Properties predicted by machine learning for known or invented materials.

Calculations on the (11-2) surface of La2MgNiO6 (space group C2/m) (from the bulk band edges) with ML-HSE yield an ionization energy of 7.26 eV.

Calculations on the (100) surface of Y2CoVN4 (space group C2) (from the bulk band edges) with ML-HSE yield an ionization energy of 3.96 eV.

Calculations on the (001) face of strontium calcium silicide (SrCaSi) (space group Pnma) (from the bulk band edges) with ML-r²SCAN yield an ionization energy of 2.49 eV.

Calculations on the (131) face of indium chromium fluoride (InCrF6) (space group C2/m) (from the bulk band edges) with ML-r2SCAN+U+rVV10 yield an ionization energy of 8.69 eV.

Calculations on the (130) face of scandium oxide (ScO3) (space group Imm2) (from the bulk band edges) with ML-r²SCAN yield an ionization energy of 6.10 eV.

Calculations on the (110) face of mercury zinc telluride (HgZn7Te8) (space group F-43m) (from the bulk band edges) with ML-r2SCAN+rVV10 yield an ionization energy of 5.28 eV.

With ML-r2SCAN+U, we obtain for the (10-12) face of magnesium mercury nickel fluoride (MgHgNiF6) (space group P-31c) (from the bulk band edges) an ionization energy of 8.13 eV.

Calculations on the (001) face of strontium tungsten oxide (SrWO4) (space group P2_1/c) (from the bulk band edges) with ML-HSE yield an ionization energy of 7.60 eV.

With ML-HSE, we obtain for the (0001) surface of Ra2InRuO6 (space group P-3m1) (from the bulk band edges) an ionization energy of 5.43 eV.

Calculations on the (1-11) face of Au4B9S9 (space group P-1) (from the bulk band edges) with ML-r²SCAN yield an ionization energy of 5.69 eV.

With ML-HSE, we obtain for the (001) face of LiSbO2 (space group Pbcn) (from the bulk band edges) an ionization energy of 5.87 eV.

Calculations on the (010) face of DyPaCu4Ge2O10 (space group Cmc2_1) (from the bulk band edges) with ML-HSE (remark: 4f levels left out) yield an ionization energy of 6.49 eV.

With ML-r2SCAN+U, we obtain for the (10-1) face of palladium oxide (PdO) (space group C2/c) (from the bulk band edges) an ionization energy of 5.71 eV.

Calculations on the (110) face of cesium thorium oxide (Cs2ThO3) (space group Cmcm) (from the bulk band edges) with ML-r²SCAN yield an ionization energy of 2.91 eV.

With ML-r2SCAN+U, we obtain for the (210) face of cobalt blue (CoAl2O4) (from the bulk band edges) an ionization energy of 5.97 eV.

Calculations on the (011) face of barium iron indium oxide (Ba2FeInO5) (space group Imma) (from the bulk band edges) with ML-r2SCAN+U yield an ionization energy of 3.63 eV.